A fitted model's guesses for materials that may not exist

With ML-r2SCAN meta-GGA, we obtain for CsKSb2As2 (space group C2/c) an electronic permittivity by r2SCAN of 7.4.

Calculations on SmLiS2 (space group R-3m) with ML-r2SCAN meta-GGA yield an electronic permittivity of 5.5.

Calculations on VCu2TlS4 (space group Pmm2) with ML-HSE06 hybrid DFT yield an electronic permittivity of 6.6.

With ML-r2SCAN meta-GGA, we obtain for V2Mg2S7 (space group C2/m) an electronic permittivity of 10.

With ML-HSE06 hybrid DFT, we obtain for AuKBr3 (space group C2/m) an electronic permittivity of 7.7.

With ML-r2SCAN meta-GGA, we obtain for Cu7Ta14La5O53 (space group Imm2) an electronic permittivity of 6.8.

With ML-r2SCAN meta-GGA, we obtain for HfMg2O4 (space group R3m) an electronic permittivity by r2SCAN of 3.4.

With ML-r2SCAN+U and HSE06, we obtain for GeFeP4O12 (space group C2) an electronic permittivity of 2.7.